Predictions of a model fitted to DFT for real and hypothetical materials

At the ML-r2SCAN+rVV10 level, cubic Ge (111) with a zircon TbVO4 (100) overlayer (remark: this method failed a lab check) shows a work of separation W_sep of 0.9 J m-2.